Estimates for ideal, clean interfaces

compound & functional & remark & result \\
\hline
F-43m ZnTe(100) on I41/amd BaCu2O2(001) & ML-estimated r²SCAN+rVV10 & - & work per unit area to separate the interface into two free surfaces 1.05 J/m^2 \\
NiAs(101̄1) (P6₃/mmc)/MoSi₂(101) (I4/mmm) junction & ML-estimated r²SCAN+rVV10 & - & work per unit area to separate the interface into two free surfaces 2.72 J/m^2 \\
ZnF₂(100) (P4₂/mnm)/MgSb₂O₆(100) (P4₂/mnm) junction & ML-estimated r²SCAN+rVV10 & - & work per unit area to separate the interface into two free surfaces 2.33 J/m^2 \\
TaO₂(110) (P4₂/mnm)/Ag(111) (Fm3̄m) junction & ML-estimated r²SCAN+rVV10 & - & work per unit area to separate the interface into two free surfaces 0.92 J/m^2 \\
PrHg(110) (Pm3̄m)/NbP(103) (I4₁md) junction & ML-estimated r²SCAN+rVV10 & - & work per unit area to separate the interface into two free surfaces 2.14 J/m^2 \\
P4/nmm LaOF(101) on R-3m Ba2PCl(01-12) & ML-estimated r²SCAN+rVV10 & - & work per unit area to separate the interface into two free surfaces 0.32 J/m^2 \\
P-3m1 TiTe2(0001) on Fm-3m BaS(100) & ML-estimated r²SCAN+rVV10 & this method failed a lab check: work of separation & work per unit area to separate the interface into two free surfaces 0.38 J/m^2 \\
SiO₂(101) (I4̄2d)/Ca₂Ge(100) (Pnma) junction & ML-estimated r²SCAN+rVV10 & - & work per unit area to separate the interface into two free surfaces 2.3 J/m^2 \\
Na(111) (Im3̄m)/LiZn(111) (Fd3̄m) junction & ML-estimated r²SCAN+rVV10 & - & work per unit area to separate the interface into two free surfaces 0.66 J/m^2 \\
InSe(0001) (P6₃/mmc)/ThO₂(111) (Fm3̄m) junction & ML-estimated r²SCAN+rVV10 & - & work per unit area to separate the interface into two free surfaces 0.48 J/m^2 \\
Pnma Cr3C(011) on Fd-3m LaRu2(110) & ML-estimated r²SCAN+rVV10 & - & work per unit area to separate the interface into two free surfaces 4.95 J/m^2 \\
HfB₂(112̄0) (P6/mmm)/HfSi₂(010) (Cmcm) junction & ML-estimated r²SCAN+rVV10 & - & work per unit area to separate the interface into two free surfaces 4.33 J/m^2 \\
CaTi₂O₄(001) (Cmcm)/Zr₃AlN(001) (Cmcm) junction & ML-estimated r²SCAN+rVV10 & - & work per unit area to separate the interface into two free surfaces 2.27 J/m^2 \\
Pm-3n Nb3Ge(100) on Pnma HfSi(210) & ML-estimated r²SCAN+rVV10 & - & work per unit area to separate the interface into two free surfaces 3.82 J/m^2 \\
Cu₃Ge(001) (Pmmn)/TaGe₂(101̄0) (P6₂22) junction & ML-estimated r²SCAN+rVV10 & - & work per unit area to separate the interface into two free surfaces 2.41 J/m^2 \\
Ru(0001) (P6₃/mmc)/TlBiS₂(101̄1) (R3̄m) junction & ML-estimated r²SCAN+rVV10 & this method failed a lab check: work of separation & work per unit area to separate the interface into two free surfaces 2.04 J/m^2 \\
Fm-3m Fe3Si(110) on P-6m2 WN(10-10) & ML-estimated r²SCAN+rVV10 & - & work per unit area to separate the interface into two free surfaces 2.9 J/m^2 \\
CuZn(110) coating on B-terminated CuAl2-type W₂B(001) & ML-estimated r²SCAN+rVV10 & this method has passed no lab check, and failed one on pairs that react & reversible work per unit area to separate the interface into two free surfaces 2.99 J/m^2 \\
CoAl(110) on Sn-ended Zr2SnC(0001) (211 MAX structure) & ML-estimated r²SCAN+rVV10 & this method has passed no lab check, and failed one on pairs that react & reversible work per unit area to separate the interface into two free surfaces 2.88 J/m^2 \\
TaAs₂(201̄) (C2/m)/BaAu₂O₄(110) (I4₁/a) junction & ML-estimated r²SCAN+rVV10 & this method failed a lab check: work of separation & work per unit area to separate the interface into two free surfaces 1.61 J/m^2 \\
Pmmn TaNi3(010) on R-3c Ni3C(01-12) & ML-estimated r²SCAN+rVV10 & - & work per unit area to separate the interface into two free surfaces 5.27 J/m^2 \\
Be(0001) coating on rutile-type IrO₂(101) & ML-estimated r²SCAN+rVV10 & this method has passed no lab check, and failed one on pairs that react & reversible work per unit area to separate the interface into two free surfaces 4.66 J/m^2 \\
NbO(100) (Pm3̄m)/KSmS₂(0001) (R3̄m) junction & ML-estimated r²SCAN+rVV10 & this method failed a lab check: work of separation & work per unit area to separate the interface into two free surfaces 0.58 J/m^2 \\
Zr₅Ge₃(0001) (P6₃/mcm)/MnPt(110) (P4/mmm) junction & ML-estimated r²SCAN+rVV10 & - & work per unit area to separate the interface into two free surfaces 3.51 J/m^2 \\